Machine-learning estimates, not calculations

Task: estimate the estimated HSE06 result for interstitial W (W_i) diffusion in zinc-blende InP (q = 0).
Answer: migration barrier 1.21 eV

Task: estimate the estimated r2SCAN result for Be migration by the interstitial mechanism in ZnTe in F-43m (zinc-blende, charge 0).
Answer: migration barrier 0.64 eV

Q: What does ML-estimated r2SCAN give for interstitial N (N_i) diffusion in wurtzite OZn (q = -3)?
A: The migration barrier is 1.69 eV.

Task: estimate the surrogate HSE06 result for interstitial Al (Al_i) diffusion in ordered zinc-blende Si0.5Ge0.5 (q = +3).
Answer: migration barrier 1.25 eV